These calculated values have been blurred a little, so none is exact

| Formula | Space group | Case | Method | Remark | Result |
|---|---|---|---|---|---|
| monoclinic hafnium dioxide | - | pair made of a Cu interstitial defect and Zr replacing Hf | approximate HSE06 | - | binding energy for Zr_{Hf}[0] + Cu_{i}[2+] ⇌ (Zr_{Hf}-Cu_{i})[2+] (energy released on pairing) -0.09 eV |
| α-quartz silicon dioxide | - | Sn hopping between interstitial positions, charge state +2 | approximate r2SCAN | The lowest form's or the saddle's largest moves, in the smaller cell and then in HSE06, add up to over 0.8 Å, so HSE06's value is less sure | energy barrier for migration along [0 0 1] 0.09 eV |
| α-aluminium oxide | - | pair made of Zn replacing Al and Ga replacing Al | approximate HSE06 | - | binding energy for neutral defects (energy released on pairing) -0.5 eV |
| 4H-SiC | P63mc | F on C's site next to Sc on Si's site | approximate HSE06 | - | binding energy for F_{C}[0] + Sc_{Si}[-] ⇌ (F_{C}-Sc_{Si})[-] (energy released on pairing) 2.03 eV |